Hf₁₅WC₁₆ (Im3̄m, #229) by ML-r²SCAN → plasma frequency ω_p 3.64 eV
a-Ti₀.₅₉Ge₀.₃₂Sr₀.₀₉O₁.₉₁ by ML-r²SCAN (remark: a learned potential made the glass) → static dielectric constant 16.9
Cs₄VSe₄ (I4₁/acd, #142) by ML-r²SCAN → modulus of rigidity 6.8 GPa
LiBaBS₃ (P2₁/c, #14), neutral Li vacancy defect, Li-rich chemical potentials by ML-r²SCAN → energy of formation 3.40 eV